Estimates, from a fitted model

Columns: ML-estimated highest phonon frequency [meV]; ML-estimated atomic volume [Å³]; ML-estimated rigidity modulus [GPa]; ML-estimated bulk modulus K [GPa]; ML-estimated thermal conductivity [W/(m K)]
Tb<sub>2</sub>PtSe<sub>2</sub> [P-3m1], 24.3 24 33 79 11
Ca<sub>0.93</sub>Fe<sub>0.07</sub>O, 52.0 13.9 73 119 6.7
Co<sub>0.54</sub>Cu<sub>0.46</sub>Fe<sub>2</sub>O<sub>4</sub>, 83.7 10.5 58 173 5.6
Na<sub>3</sub>DySb<sub>2</sub>, 23.2 27 22 33.4 1.5
Rb2PtBr6 [Fm-3m], 29.6 32 7.1 13.8 0.65
CsKPdC<sub>2</sub>, 226 27 13 30.4 2.3
Br<sub>4</sub>CuK<sub>2</sub>, 30.7 32 6.2 15.1 1.0
PrVSe4, 40.2 25 19 50 1.2
Cu<sub>2</sub>Mo, 32.5 13.0 77 187 41
Mg0.2Mn0.8F2 [P42/mnm], 65.0 12.7 34 92 3.8
Te<sub>0.75</sub>O<sub>0.25</sub>, 53.6 27 17 24.7 1.6
Na<sub>2</sub>CaO<sub>2</sub>, 48.1 13.9 47 72 9
AgSiNO, 136 12.9 48 100 3.6
CoGeHf, 36.2 15.1 90 168 5.4
Mo0.88Ta0.12S2, 58.0 17.7 39 60 25
HgH5C2TaO3, 378 11.5 14 23.1 1.7
B<sub>3</sub>WO<sub>7</sub>, 176 11.7 43 56 6.8
Li<sub>3</sub>Nd<sub>5</sub>TeW<sub>6</sub>O<sub>26</sub>, 112 13.3 42 100 1.9
CaCo<sub>0.81</sub>Fe<sub>0.19</sub>SiO<sub>4</sub>, 122 12.0 51 117 2.9
KFeP, 49.0 22 23 34.5 6.8
V6Co7H4O24, 203 11.0 42 91 2.6
GaAs<sub>4</sub>S<sub>8</sub>, 54.2 24 12 18.0 1.3
Al7S10, 58.1 17.2 53 101 4.1
Ba<sub>12</sub>Zn<sub>17</sub>O<sub>29</sub>, 75.9 15.3 43 100 2.6
RbAuSi<sub>2</sub>, 65.8 28 17 32.7 2.2
Ca<sub>3</sub>Al<sub>2</sub>WO<sub>9</sub>, 106 10.8 100 169 2.9
SmGa3(BTe3)4, 89.3 28 15 31.1 1.1
Sr<sub>2</sub>DySbO<sub>6</sub>, 92.3 14.1 75 145 2.7
CdCo<sub>2</sub>O<sub>4</sub>, 81.7 10.4 63 212 7.8
Na<sub>2</sub>La<sub>2</sub>Ag<sub>2</sub>O<sub>5</sub>, 69.1 16.2 31 72 1.6
AgBeI<sub>3</sub>, 57.2 33 7.1 16.4 0.53
H<sub>6</sub>Ge<sub>4</sub>S<sub>2</sub>O<sub>3</sub>, 309 15.1 9 13.4 2.5